Q: What does ML-r²SCAN with HSE06's shift give for Ni₁₃Se₈₀Te₇ glass (remark: a learned potential made the glass; this method failed a lab check)?
A: The estimated Tauc optical gap is 1.3 eV.

Task: estimate the ML-r²SCAN with HSE06's shift result for Ge₂₁Te₅₅S₂₄ glass (remark: a learned potential made the glass; this method failed a lab check).
Answer: estimated Tauc optical gap 0.8 eV